* K3MnF7 (Cm): ML-r²SCAN+U density of states effective mass for electrons 10 m_0
* As1 Mo1 O6 Rb1 (Pnma): ML-DFT (r2SCAN) density of states effective mass for electrons 6 m_0
* C₆H₁₂N₄OSe (P-1): ML-r²SCAN+rVV10 density of states effective mass for electrons 6 m_0
* Hf1 Li2 Mg1 O4 (I-4m2): ML-DFT (r2SCAN) density of states effective mass for electrons 0.8 m_0
* Au2 Li1 P1 S4 (P1): ML-DFT (r2SCAN) density of states effective mass for electrons 0.7 m_0
* As1 Cu2 O4 Tl1 (I-42m): ML-DFT (r2SCAN) density of states effective mass for electrons 1.0 m_0
* K2 Sn1 Te3 (Cmce): ML-r²SCAN+rVV10 density of states effective mass for electrons 0.6 m_0
* As1 Au1 Sr2 (R-3m): ML-r²SCAN+rVV10 density of states effective mass for electrons 0.7 m_0
* O6 Rh1 Sc1 W1 (P-31c): ML-DFT (r2SCAN) density of states effective mass for electrons 3 m_0
* Cr3 Fe3 O13 P2 (Pmma): ML-r²SCAN+U density of states effective mass for electrons 10 m_0
* TeVO4 (P1): ML-r²SCAN+U density of states effective mass for electrons 3 m_0
* Hf3 Mo12 O47 Se1 Zr3 (R3): ML-r²SCAN+rVV10 density of states effective mass for electrons 3 m_0
* F12 Ni2 Ti1 Zn2 (I4/mmm): ML-r²SCAN+U+rVV10 density of states effective mass for electrons 16 m_0
* Ga1 N2 Y1 (Pna2₁): ML-DFT (r2SCAN) density of states effective mass for electrons 0.3 m_0
* Fe2 O24 P6 V3 W1 (P1): ML-r²SCAN+U density of states effective mass for electrons 14 m_0
* S14 Si1 Sn1 Y6 Zn1 (C2/m): ML-DFT (r2SCAN) density of states effective mass for electrons 1.9 m_0
* Ag1 F12 Y2 (P1): ML-r²SCAN+U density of states effective mass for electrons 11 m_0
* Ge1 O6 Ti2 (P4₂/mnm): ML-DFT (r2SCAN) density of states effective mass for electrons 1.5 m_0
* Cs2Ga2As2O (C2/m): ML-r²SCAN+rVV10 density of states effective mass for electrons 0.5 m_0
* Ac2 Cl2 Ge1 (P-3m1): ML-r²SCAN+rVV10 density of states effective mass for electrons 0.9 m_0
* Al1 O5 Sr2 Ti1 (Fmmm): ML-r²SCAN+U density of states effective mass for electrons 1.2 m_0
* O7 P2 Ru1 Sn1 (P-1): ML-DFT (r2SCAN) density of states effective mass for electrons 4 m_0
* Ca1 Ga1 Se2 (Pmc2₁): ML-r²SCAN+rVV10 density of states effective mass for electrons 0.7 m_0
* Be10 Cl2 H16 N4 (C2/c): ML-r²SCAN+rVV10 density of states effective mass for electrons 1.1 m_0